Estimated by a model fitted to DFT

{"compound": "β-gallium(III) oxide", "system": "Mo(Ga)–W(Ga) pair", "method": "ML-HSE06", "remark": "shallow levels aren't counted", "charge-state transition level (+3/+2) referenced to the VBM [eV]": 2.05}
{"compound": "aluminum nitride", "system": "Al(N)–Sc(Al) pair", "method": "surrogate HSE06", "binding energy of the complex ((Al(N)–Sc(Al))^+2 from Al(N)^+2 + Sc(Al)^0, > 0 is attractive) [eV]": 0.72}
{"compound": "alpha-Al2O3", "space_group": "R-3c", "system": "Sn on Al's site next to Zr on Al's site", "method": "surrogate HSE06", "binding energy of the complex ((Sn(Al)–Zr(Al))^-2 from Sn(Al)^-1 + Zr(Al)^-1, > 0 is attractive) [eV]": 1.04}
{"compound": "gallium nitride", "system": "Mn(Ga)–Na(i) pair", "method": "ML-estimated HSE06", "remark": "shallow levels aren't counted", "charge-state transition level (+2/+1) under the CBM [eV]": 2.77}
{"compound": "h-BN", "space_group": "P63/mmc", "system": "B on N's site next to P on N's site", "method": "surrogate HSE06", "binding energy of the complex ((B(N)–P(N))^+2 from B(N)^+1 + P(N)^+1, > 0 is attractive) [eV]": 1.59}
{"compound": "gallium arsenide", "system": "B(Ga)–C(i) pair", "method": "surrogate HSE06", "remark": "shallow levels aren't counted", "charge-state transition level (+2/+1) under the CBM [eV]": 1.24}
{"compound": "rhombohedral LAO", "system": "Ca(La)–Ti(Al) pair", "method": "ML-HSE06", "binding energy of the complex ((Ca(La)–Ti(Al))^+2 from Ca(La)^+1 + Ti(Al)^+1, > 0 is attractive) [eV]": 0}
{"compound": "Si2N2O", "space_group": "Cmc21", "system": "As on O's site next to Zr on Si's site", "method": "ML-HSE06", "remark": "shallow levels aren't counted", "charge-state transition level (+4/+3) referenced to the VBM [eV]": 0.06}
{"compound": "CaF2", "space_group": "Fm-3m", "system": "Sn migration by the interstitial mechanism, fluorite-type, charge +4", "method": "estimated r2SCAN", "migration barrier [eV]": 2.64}
{"compound": "tetragonal zirconium dioxide", "system": "migration of the cobalt interstitial, 3+ charge state", "method": "estimated r2SCAN", "migration barrier [eV]": 2.67}
{"compound": "monoclinic hafnia", "system": "Sc(Hf)–Ta(Hf) pair", "method": "ML-HSE06", "binding energy of the complex (neutral defects, > 0 is attractive) [eV]": 4.29}
{"compound": "ZnO", "space_group": "P63mc", "system": "Ru migration by the interstitial mechanism, wurtzite, charge +4", "method": "surrogate r2SCAN", "migration barrier [eV]": 1.57}
{"compound": "4H-SiC", "space_group": "P63mc", "system": "Al on C's site next to Sc on Si's site", "method": "ML-predicted HSE06", "remark": "shallow levels aren't counted", "charge-state transition level (−1/−2) referenced to the VBM [eV]": 2.52}
{"compound": "bixbyite yttria", "system": "diffusion of the As(O)-Va(O) complex, 1- charge state", "method": "ML-r2SCAN", "migration barrier [eV]": 2.93}
{"compound": "cubic diamond (carbon)", "system": "S(C)–Na(i) pair", "method": "surrogate HSE06", "remark": "shallow levels aren't counted", "acceptor ionization energy (0/−1) [eV]": 4.83}
{"compound": "silicon", "system": "In(Si)–Pd(Si) pair", "method": "surrogate HSE06", "remark": "shallow levels aren't counted", "charge-state transition level (0/−1) under the CBM [eV]": 0.38}